| Crystal | Symmetry | Theory | Remark | Result |
|---|---|---|---|---|
| amorphous Al69Mg22Pb9 oxide | - | ML-r2SCAN with HSE06's shift | a learned potential made the glass; this method failed a lab check | estimated Tauc band gap 4.5 eV |
| CaIn8CoCuPd4 | P4/mmm | ML-r2SCAN meta-GGA | - | formation energy per atom -0.4 eV per atom |
| In0.1875Ga0.8125As0.6875Sb0.3125/In0.6875Al0.3125P interface, strained to InP (001) | - | ML-HSE06+SOC | this method failed a lab check | valence-band edge of In0.1875Ga0.8125As0.6875Sb0.3125 above that of In0.6875Al0.3125P 0.8 eV |
| amorphous Te-Sb-Si-Se (24 at.% Sb, 12 at.% Si and 12 at.% Se, balance Te) | - | an ML model of a learned potential | - | dens. 5.1 g/cm^3 |
| Al0.25Ga0.75As/In0.0625Al0.5Ga0.4375As on GaAs(001) | - | ML-HSE06+SOC | this method failed a lab check | valence-band edge of Al0.25Ga0.75As above that of In0.0625Al0.5Ga0.4375As 0.1 eV |
| Ba8Sb3Rh9Au3 | #2 | ML-r2SCAN meta-GGA | - | estimated band gap 0.0 eV |
| K0.5Na0.5Ta0.25Nb0.75O3/PbZrO3 on BaTiO3(001) | - | an ML model of a dielectric-dependent hybrid+SOC | this method failed a lab check | valence-band edge of K0.5Na0.5Ta0.25Nb0.75O3 above that of PbZrO3 -0.8 eV |
| amorphous C97Zr3 oxynitride with 7% N | - | ML-r2SCAN+rVV10 | a learned potential made the glass | elastic modulus 42 GPa |
| Be3Hf2O7(102) surface | #113 | an ML model of the study of adsorption in HSE06 (starting from r2SCAN's structures) | - | HSE06 adsorption energy of OH 0.8 eV |
| 6H-SiC(000-1) covered by TiNi2Ga | - | ML-r2SCAN with HSE06 band edges | this method failed a lab check | n-type Schottky barrier 1.0 eV |
| amorphous HfO2–crystalline TaZrC2 interface, with 2 interfacial O atoms per nm² | - | ML-r2SCAN meta-GGA | a learned potential made the glass | work per unit area to separate the interface without relaxation 3.6 J/m2 |
| Ir7Cu2Zn11 | #12 | ML-r2SCAN meta-GGA | - | compression modulus 189 GPa |